ML-r2SCAN meta-GGA gives Sc4Ga3Ca (Pmm2) an elastic constant C44 of 39 GPa.